# A fitted model's guesses for real and hypothetical materials (not calculations)

formula	symmetry	functional	result
tetragonal KTlGa2Cl8	I-4	ML-r2SCAN+rVV10 shifted to the HSE06 gap	efficiency of an ideal solar cell 0.5 μm thick by direct absorption 0.0 %
tetragonal Mg5Fe4Zn	P4/mmm	ML-DFT (r2SCAN)	Poisson ratio 0.261
YAuOSe	Cmme	ML-DFT (r2SCAN)	vibrational free energy (600 K) -158 meV/atom
tetragonal Y4AlZn5	P4/mmm	ML-DFT (r2SCAN)	volume 21.2 Å³ per atom
triclinic Fe3Si3As2	P-1	ML-DFT (r2SCAN)	size of the spin polarisation at Fermi level 1.3 %
monoclinic C4Ge2Li3O4Rb	P2_1/c	ML-r2SCAN+rVV10	Debye temperature of the mean phonon frequency 890 K
P42/mnm IrO2(100) on P63/mmc Mg(10-10), fit 2	-	ML-r2SCAN+rVV10	contact potential 2.50 eV
K3BaCr2O8H	C2/m	ML-r2SCAN+U	distance to the next valence band of its spin 0.016 eV